Machine-learning estimates, not calculations

L10 MnPt(101) with a tetragonal TaTe4(100) overlayer by ML-predicted r²SCAN+rVV10 => work of separation 1.28 J/m²
C40 TaGe2(10-10) with a hexagonal WC(11-20) overlayer by ML-predicted r²SCAN+rVV10 => work of separation 4.27 J/m²
cubic SrF2(111) with a hexagonal Zr5Al3C(0001) overlayer by ML-predicted r²SCAN+rVV10 (remark: this method failed a lab check: work of separation) => work of separation 0.84 J/m²
C15 MgCu2(100) with an α-Ti3AlC2(0001) overlayer by ML-predicted r²SCAN+rVV10 => work of separation 3.31 J/m²
interface between Re(0001) and C54-type TiSi2(010) by ML-predicted r²SCAN+rVV10 (remark: this method has passed no lab check, and failed one on pairs that react) => work of separation 4.03 J/m²
body-centered tetragonal In(001) with a bcc Cs(100) overlayer by ML-predicted r²SCAN+rVV10 => work of separation 0.8 J/m²
rhombohedral LaAlO3(01-12) with a hexagonal GaN(10-10) overlayer by ML-predicted r²SCAN+rVV10 => work of separation 1.32 J/m²
spinel MgSc2S4(100) with a rhombohedral SbI3(10-11) overlayer by ML-predicted r²SCAN+rVV10 => work of separation 0.65 J/m²
Amm2 KNbO3(100) on C2/m Al2O3(100) by ML-predicted r²SCAN+rVV10 => work of separation 0.75 J/m²
hexagonal ZnO(10-10) with an orthorhombic Rb2PtS2(011) overlayer by ML-predicted r²SCAN+rVV10 => work of separation 0.68 J/m²
interface between Zr(0001) and LiYF4(112) by ML-predicted r²SCAN+rVV10 (remark: this method failed a lab check: a work of adhesion's change between two substrates) => work of separation 0.92 J/m²
Pm-3m TaIr3(111) on P-62m Pd2Si(11-21) by ML-predicted r²SCAN+rVV10 => work of separation 4.23 J/m²